Estimates, from a fitted model

For each compound: ML-estimated energy of formation [eV per atom]; ML-estimated elastic modulus [GPa]; ML-estimated bulk modulus K [GPa]; ML-estimated atomic volume [Å³]; ML-estimated isotropic shear modulus [GPa]
CoCaLiSO6: -2.15 96 77 11.28 39
GeBi6Se10 (R-3m, #166): -0.31 54 44.8 27.6 21
PtEr3Rb6K3I22: -1.47 14.6 10.8 44.1 5.7
H4GeTe2O10 (Fddd, #70): -1.24 95 62 10.32 38
Ce0.7Pr0.3B6.2: -0.53 289 175 10.06 120
ordered Rb1.5Na0.5ZnBr4: -1.70 16.6 12.7 33.8 6.5
HgFeTeB2S4: -0.42 45.5 35.2 20.5 18
CoMnS2: -0.71 84 70 17.19 32
potassium trichlorostannate (KSnCl3): -1.58 19.6 16.7 30.0 7.8
RuMg2: -0.10 104 89 17.25 40
LaAl0.56Ni4.44: -0.34 155 129 14.65 57
Sr3GeBr2: -1.65 44.3 28.3 34.0 18
Fe5O2: -0.67 119 139 11.02 43
FeSb: -0.08 144 84 17.70 57
HoHPtO4: -2.01 154 162 10.91 59
Nd3PO7: -3.57 150 134 13.82 58